Approximate values from a learned model for materials that may not exist (not calculations):

When a neutral vacancy on the O sublattice in Li2Mg3Ni2InO8 (Immm) (oxygen chemical potential at its upper limit) is calculated with ML-r²SCAN+U, the formation enthalpy is 2.58 eV.

We ran ML-DFT-HSE06 on ordered K0.5Na0.5SnAs (P3m1) and found that its estimated band gap is 0.78 eV.

We ran ML-r²SCAN+rVV10 with HSE06 band edges on Fm-3m Al(100) on Immm Na2PtO2(001) (remark: this method failed a lab check) and found that its Schottky barrier Φn is 1.88 eV.

We ran ML-DFT-HSE06 on K2Sn(SeO4)2 (P4/mmm) and found that its estimated band gap is 4.10 eV.

When Ir2Si3S3 (R-3) is calculated with ML-DFT-r2SCAN, the electronic dielectric constant is 11.0.

When the CoAl(110)/Y2SiO5(−111) (X2 oxyorthosilicate type) interface is calculated with ML-r²SCAN+rVV10 with HSE06 band edges, the Schottky barrier Φn is 2.82 eV.

We ran ML-r²SCAN+rVV10 on CaRh (P6_3/mmc) and found that its formation energy is -0.33 eV atom⁻¹.

When an IrRu/HfO2 gate stack is calculated with ML-DFT-r2SCAN (remark: a learned potential made the glass), the unrelaxed Wad is 2.11 J/m^2.

We ran ML-DFT-HSE06 on Mg at the Ga position in SrGaAlS4 (P4/nbm) (remark: further charges may be stable) and found that its (0/-) CTL above the VBM is 0.61 eV.

We ran ML-r²SCAN with HSE06's shift on amorphous La50Hf44Ta6 oxide (remark: a learned potential made the glass; this method failed a lab check) and found that its estimated E_Tauc is 5.28 eV.

When the (0001) face of LaMg3P3 (R-3) is calculated with ML-r²SCAN+rVV10, the surface energy per unit area is 0.77 J/m^2.

We ran ML-DFT-r2SCAN on TaNiSn (P-62m) and found that its estimated band gap is 0.00 eV.

We ran ML-DFT-r2SCAN on Mg3V8Ag3O24 (C2/c) and found that its estimated band gap is 0.00 eV.

When MoTe2 monolayer on a MoSi2(110) electrode is calculated with ML-r²SCAN+rVV10 with HSE06 band edges (remark: this method failed a lab check), the Schottky barrier Φn is 0.51 eV.

When ZnInGa3H14 (Fm-3c) is calculated with ML-DFT-HSE06, the estimated band gap is 4.30 eV.

We ran ML-r²SCAN+rVV10 on BL PdI2O6 (remark: this method failed a lab check) and found that its work of separation W_sep is 0.803 J/m^2.

When Al at the Mg position in AgMg2InTe4 (I-42m) is calculated with ML-DFT-HSE06 (remark: further charges may be stable), the (+/0) CTL above the VBM is 2.01 eV.

When the (112) face of LaNbO4 (I4_1/a) (from the bulk band edges) is calculated with ML-DFT-r2SCAN, the VBM depth below vacuum is 7.37 eV.

We ran ML-DFT-PBEsol on Sr4Mg2Sn3Rh3 (P-6) and found that its formation energy is -0.49 eV atom⁻¹.

We ran an ML model of a learned potential on 66.7SrO-22Al2O3-11.3Ta2O5 glass (mol%) and found that its density ρ is 4.69 g/cm^3.

When amorphous SiO2/HfO2 with an oxide layer of 75% As and 25% Al is calculated with ML-DFT-r2SCAN (remark: a learned potential made the glass; this method failed a lab check; the HfO2 is largely crystalline), the threshold-voltage change (ΔVTH) is -0.241 V.

When Er2Sc2Co2Ni4O13 (P2_1/m) is calculated with ML-r²SCAN+D4 (remark: without LO-TO splitting), the maximum zone-center phonon frequency (no LO-TO splitting) is 689 cm⁻¹.

When Cl at the O position in CsIn(HPO4)2 (P-1) is calculated with ML-DFT-HSE06 (remark: further charges may be stable), the (+/0) CTL above the VBM is 4.44 eV.

We ran ML-DFT-r2SCAN on GaAlSe3 (C2/m) and found that its static k value is 9.5.

When ZnMnGe2O6 (C2/c) (T = 300 K) is calculated with ML-r²SCAN+U, the κ_lat without phonon-isotope scattering is 5.8 W m-1 K-1.

We ran ML-r²SCAN+rVV10 on 44.4Ga2O3-16.9In2O3-25.8SnO2-12.9ZnO glass (mol%) (remark: a learned potential made the glass) and found that its Young's modulus is 117 GPa.

When Ta3Ti2Ga3CoIr6 (P3m1) is calculated with ML-DFT-r2SCAN, the formation energy is -0.69 eV atom⁻¹.

When a largely disordered AlHf/Al2O3 gate stack, with 4.5 O/nm² at the interface is calculated with ML-DFT-r2SCAN (remark: a learned potential made the glass), the unrelaxed Wad is 2.62 J/m^2.

When a dilute Ca dopant in Bi (R-3m) is calculated with ML-r²SCAN+rVV10, the solution energy relative to the elemental solute is -0.98 eV.

When a neutral vacancy on the O sublattice in Sr5Ta4O15 (P-3c1) (oxygen chemical potential at its upper limit) is calculated with ML-DFT-HSE06, the formation enthalpy is 6.39 eV.

We ran ML-r²SCAN+rVV10 with HSE06 band edges on Sb at the S position in ordered CdSe0.25S0.75 (R3m) (remark: further charges may be stable) and found that its (0/-) CTL above the VBM is 0.96 eV.

When LiVO3 (Cc) is calculated with ML-DFT-r2SCAN, the electronic contribution to the dielectric constant from r2SCAN is 3.15.